Output of a DFT surrogate (not first-principles results):

With ML-r2SCAN+rVV10, we obtain for C₁₀H₁₂F₂O₄ (R3m) an effective mass of electrons of 5.3 m_0. With ML-r²SCAN, we obtain for Al₅Cr₄Ge₃P₂C (P4₂/mmc) a predicted band gap E_g of 0.00 eV.